Q: What does ML-r2SCAN give for LuYV$_2$O$_8$ (P$\bar{1}$)?
A: The shear elastic modulus is 55 GPa.

Task: estimate the ML-r²SCAN+rVV10 result for C8H20Cu4F2O18Nb4 (P-1).
Answer: shear elastic modulus 16.4 GPa

Q: What does ML-r²SCAN+rVV10 give for Ba$_9$Sn$_3$Mo$_2$N$_5$ (Pm$\bar{3}$m)?
A: The shear elastic modulus is 28.0 GPa.

Task: estimate the ML-r2SCAN result for Y3LuP4 (Pm).
Answer: shear elastic modulus 63 GPa

Q: What does ML-r²SCAN+rVV10 give for RbAu$_2$Sb$_2$ (C2/m)?
A: The shear elastic modulus is 17.1 GPa.

Task: estimate the ML-r2SCAN result for BaSrCa$_2$Ag$_4$ (R$\bar{3}$m).
Answer: shear elastic modulus 12.5 GPa

Task: estimate the ML-r2SCAN result for HgW$_{18}$S$_{35}$ (P3m1).
Answer: shear elastic modulus 26.4 GPa

Q: What does ML-r2SCAN give for ZnBeSe$_2$ (I$\bar{4}$2d)?
A: The shear elastic modulus is 41.2 GPa.

Task: estimate the ML-r2SCAN result for SrPbPt2S6 (P3112).
Answer: shear elastic modulus 21.8 GPa

Q: What does ML-r2SCAN give for Hf$_2$Fe$_7$ (C2/m)?
A: The shear elastic modulus is 81 GPa.

Task: estimate the ML-r2SCAN result for MnAl$_4$Tc$_3$PdPt$_2$ (Fm$\bar{3}$m).
Answer: shear elastic modulus 96 GPa

Q: What does ML-r2SCAN give for Nb$_2$Pd$_5$Pt$_5$ (C2/m)?
A: The shear elastic modulus is 89 GPa.

Task: estimate the ML-r²SCAN+rVV10 result for CaAu3SeF2 (R3m).
Answer: shear elastic modulus 18.1 GPa

Q: What does ML-r²SCAN+rVV10 give for Ge$_4$Se$_3$S (R3m)?
A: The shear elastic modulus is 23.3 GPa.

Q: What does ML-r²SCAN+D4 give for TaPtTe$_4$ (Pmn2$_1$)?
A: The shear elastic modulus is 18.2 GPa.

Task: estimate the ML-r2SCAN result for Ti$_3$W$_4$C$_7$ (R$\bar{3}$m).
Answer: shear elastic modulus 242 GPa

Task: estimate the ML-r2SCAN result for MnGeSiSe$_4$ (Cm).
Answer: shear elastic modulus 16.9 GPa

Q: What does ML-r2SCAN give for Ca6Si2O (Fm-3m)?
A: The shear elastic modulus is 42.2 GPa.

Q: What does ML-r2SCAN give for Bi$_5$Sn$_6$ (Cmmm)?
A: The shear elastic modulus is 17.7 GPa.

Q: What does ML-r²SCAN+rVV10 give for Ca4ZrN4 (P-1)?
A: The shear elastic modulus is 44.9 GPa.

Task: estimate the ML-r²SCAN+rVV10 result for Cs$_5$P$_5$Se$_{12}$ (P$\bar{4}$).
Answer: shear elastic modulus 6.6 GPa

Task: estimate the ML-r2SCAN result for TiCu4Sn5 (P4/mmm).
Answer: shear elastic modulus 24.6 GPa

Task: estimate the ML-r2SCAN result for NiCu2Zn6 (P-3m1).
Answer: shear elastic modulus 35.0 GPa

Q: What does ML-r²SCAN+D4 give for LaCBr (P2$_1$/c)?
A: The shear elastic modulus is 15.3 GPa.